A fitted model's guesses (not first-principles results):

Task: estimate the ML-HSE06 + spin-orbit coupling result for MgS0.5Se0.5/Cd0.125Mg0.875Se0.9375Te0.0625 on InP(001) (remark: this method failed a lab check).
Answer: electron barrier from MgS0.5Se0.5 into Cd0.125Mg0.875Se0.9375Te0.0625 -0.30 eV

Q: What does ML-r2SCAN on a learned potential's paths give for Fe migration by the interstitial mechanism in FeVO3 in R-3 (charge: 1, path: the easiest)?
A: The migration energy is 1.25 eV.